Surrogate-model predictions for possibly hypothetical materials.

With ML-r2SCAN+rVV10 with HSE06 band edges, we obtain for the rhombohedral RbHoS2 (10-11)/monoclinic La2Si2O7 (011) heterointerface (remark: 4f levels left out) a valence offset (film less substrate) of 1.09 eV.